- amorphous Si55B20Zr13La12: ML-DFT (r2SCAN) (remark: a learned potential made the glass) per-atom formation energy -0.2 eV atom⁻¹
- CdAlAsSe (R3m), Lu on Cd's site: ML-DD-RSH-CAM (remark: further charges may be stable) (0/-) charge transition level above the VBM 2.5 eV
- NiIrVS4 (Imm2, no. 44), single V ↔ S site swap, charge: 0: ML-DFT (r2SCAN) site-exchange energy for two neighboring atoms 4.6 eV
- LiIrCdH6 (F-43m, no. 216): ML-DFT (r2SCAN) average electron effective mass 0.5 mₑ
- barium aluminum tantalate(010) (P2, no. 3): ML-DFT (r2SCAN) surface energy σ 1.2 J/m²
- a-Sc0.8Y0.2O1.5 deposited on SiGe: ML-r2SCAN with hybrid band edges (remark: a learned potential made the glass; this method failed a lab check) conduction band offset (barrier for electrons) 2.1 eV
- CuPdVO6(10-2) (P21/m, no. 11): ML-DFT (r2SCAN) ionization energy 7.4 eV
- zinc silicon nitride(100) (P21/c, no. 14), from the bulk band edges: ML-hybrid DFT (HSE06) ionization energy 6.1 eV